Surrogate-model predictions

[ML-estimated r2SCAN] germanium, interstitially diffusing Cl [-1]: rate-limiting migration barrier = 1.08 eV
[ML-estimated HSE06] monoclinic HfO2, Fe_Hf substitutional defect in the first coordination shell of the C_O substitutional defect (remark: shallow levels aren't counted): +4/+2 level below the conduction band minimum = 3.46 eV
[ML-predicted r2SCAN] GaAs in F-43m, Co migration by the interstitial mechanism, zinc-blende, charge 0: energy barrier for diffusion (excluding formation) = 0.32 eV
[ML-HSE06] wurtzite GaN, Li at an interstitial site next to the Cl interstitial: binding energy of the 0 complex = 0.92 eV
[surrogate HSE06] bixbyite In2O3, S on O's site next to interstitial In: association energy for S_O(0) + In_i(+1) → S_O–In_i(+1) = 0.37 eV
[surrogate HSE06] bulk hexagonal BN, Se substituting for N next to a vacant B site: energy gain upon Se_N(+1) + v_B(-2) → Se_N–v_B(-1) = 6.11 eV
[surrogate HSE06] InGaZnO4 in P2/m, La_Zn-Ti_Ga pair, an ordered alloy: Fermi-level-dependent binding energy at the conduction band's bottom = -0.15 eV
[ML-estimated HSE06] wurtzite ZnO, nearest-neighbour pair of In on the Zn sublattice and one Te atom in place of a host O atom: binding energy with the Fermi level at mid-gap = 0.01 eV